Estimates for ideal, clean interfaces

Formula; Functional; Remark; Interfacial work of separation [J m-2]
Ag(001) on Nb-ended Nb2AlC(0001) (211 MAX structure); ML-predicted r²SCAN+rVV10; this method has passed no lab check, and failed one on pairs that react; 3.28
rhombohedral KPrO2(10-14) deposited on trigonal ZrS2(0001); ML-predicted r²SCAN+rVV10; -; 0.67
I4/mcm CuAl2(211) on Fm-3m YH2(111); ML-predicted r²SCAN+rVV10; -; 1.78
hexagonal V2GaC(0001) deposited on orthorhombic CrB(010); ML-predicted r²SCAN+rVV10; -; 5.82
I41/amd TiO2(101) on Cmcm CaPtO3(110); ML-predicted r²SCAN+rVV10; -; 1.94
orthorhombic NiGe(001) deposited on hexagonal Nd(0001); ML-predicted r²SCAN+rVV10; -; 2.88
cubic ErMg(111) deposited on rhombohedral MnTiO3(0001); ML-predicted r²SCAN+rVV10; this method failed a lab check: work of separation; 2.9
cubic ScN(100) deposited on cubic Si(110); ML-predicted r²SCAN+rVV10; -; 1.71